Estimates, from a fitted model

# ML-estimated elastic constant C13 [GPa]; ML-estimated bulk modulus [GPa]
Ba$_{2}$GeO$_{4}$ | 49.8 74
Ce3Ge8Ru6Pt3 | 101 150
La1.92Sr0.08CuO4 | 97 140
Sc$_{0.5}$Al$_{0.5}$N | 122 180
Al$_{0.44}$Sc$_{0.56}$N | 115 200